Rough figures, taken from calculations and perturbed at random

Q: What does approximate hybrid DFT (HSE06) give for nickel hopping between interstitial positions in θ-Al2O3 in C2/m (doubly positive, unpaired electrons: 2)?
A: The migration barrier (along [0 1 0]) is 0.03 eV.

Q: What does approximate hybrid DFT (HSE06) give for the vacancy–lithium complex (Vac_Hf–Li_i) in monoclinic HfO2 in P21/c (remark: the host may rearrange around v_Hf–Li_i(+1); the host may rearrange around v_Hf(0))?
A: The binding energy (positive if they attract) (v_Hf(0) + Li_i(+1) → v_Hf–Li_i(+1)) is 1.78 eV.

Q: What does approximate hybrid DFT (HSE06) give for the oxygen–titanium complex (O_C–Ti_Si) in 4H-SiC?
A: The binding energy (positive if they attract) (O_C(0) + Ti_Si(-1) → O_C–Ti_Si(-1)) is 1.71 eV.

Q: What does approximate hybrid DFT (HSE06) give for the carbon–platinum complex (C_Si–Pt_Si) in Si?
A: The binding energy (positive if they attract) (Fermi level at the conduction band's bottom) is 0.9 eV.